Machine-learning estimates for materials that may not exist (not calculations):

When amorphous Se-Ge-Te (27 at.% Ge and 15 at.% Te, balance Se) is calculated with ML-r²SCAN+rVV10 (remark: a learned potential made the glass), the formation energy relative to the pure elements is -0.14 eV per atom.

When amorphous zinc silicon sodium oxide (Si/(Zn+Si+Na) = 0.38, Na/(Zn+Si+Na) = 0.17) is calculated with ML-r²SCAN+rVV10 (remark: a learned potential made the glass), the formation energy relative to the pure elements is -2.33 eV per atom.

We ran ML-r²SCAN+rVV10 on amorphous Si59P22B19 oxide (remark: a learned potential made the glass) and found that its formation energy relative to the pure elements is -2.72 eV per atom.

We ran ML-r²SCAN+rVV10 on amorphous lanthanum yttrium barium oxide (Y/(La+Y+Ba) = 0.2, Ba/(La+Y+Ba) = 0.18) (remark: a learned potential made the glass) and found that its formation energy relative to the pure elements is -3.55 eV per atom.